Machine-learning estimates, not calculations

TiO2 (I41/amd), Co interstitial in the +2 charge state, anatase | ML-estimated r2SCAN | diffusion barrier 0.79 eV
GaAs, F on the As site paired with a As vacancy, q = +3, zinc-blende | ML-r2SCAN | energy barrier for diffusion (excluding formation) 2.25 eV
4H-SiC, interstitially diffusing P carrying total charge +1 | estimated r2SCAN | kinetic barrier to long-range diffusion 1.73 eV
HfZrO4 (Pc), Fe migration by the interstitial mechanism, ordered ferroelectric, charge +2 | estimated HSE06 | kinetic barrier to long-range diffusion 2.46 eV
LaAlO3 (R-3c), interstitial Cd atoms in charge state 0, rhombohedral | ML-r2SCAN | energy barrier for diffusion (excluding formation) 0.94 eV
wurtzite BeO, Pd on interstitial sites, q = +2 | ML-estimated r2SCAN | kinetic barrier to long-range diffusion 1.34 eV
rhombohedral YOF, Ca_int, q = +2 | estimated r2SCAN | long-range migration barrier 1.72 eV
LiTaO3 (R3c), +2 state of the S_O–V_O complex, rhombohedral | ML-predicted r2SCAN | activation energy for migration 2.03 eV
wurtzite GaN, As_Ga with a neighbouring V_Ga carrying total charge -1 | surrogate r2SCAN | migration barrier 2.93 eV
ZrO2, W_i, q = 0, tetragonal | ML-r2SCAN | long-range migration barrier 1.81 eV
TaN, N-site Ru with an adjacent N vacancy, WC-type | surrogate r2SCAN | hopping barrier for long-range diffusion 4.98 eV
HfO2, interstitial Sr, q = +2, monoclinic | surrogate r2SCAN | migration barrier 2.41 eV